Machine-learning estimates for real and hypothetical materials.

monoclinic copper gadolinium oxide (CuGd$_3$O$_8$) [P2$_1$, #4] | ML-PBE0 | estimated band gap: 2.9 eV
monoclinic strontium zirconium vanadium oxide (Sr$_8$Zr$_7$VO$_{24}$) [P2, #3] | ML-G0W0 with spin-orbit coupling | estimated band gap: 2.8 eV
cubic As$_8$Se$_9$Te$_3$ [Im$\bar{3}$, #204] | ML-HSE06 | estimated band gap: 1.1 eV
tetragonal Al$_3$Br$_{15}$O$_{20}$Sn$_2$ [P4/mmm, #123] | ML-HSE06 | estimated band gap: 2.2 eV
orthorhombic rubidium uranium tantalum oxide (RbUTaO$_6$) [Ccce, #68] | ML-HSE06 | estimated band gap: 3.9 eV
orthorhombic TlAl$_2$(PO$_4$)$_2$F·4H$_2$O [Pba2, #32] | ML-DD-r2SCANH | estimated band gap: 8.2 eV
Ca2Ge5N8 [Pmn21] | ML-evGW0 | estimated band gap: 4.2 eV
orthorhombic B$_2$C$_6$N [F222, #22] | ML-HSE06 | estimated band gap: 0.2 eV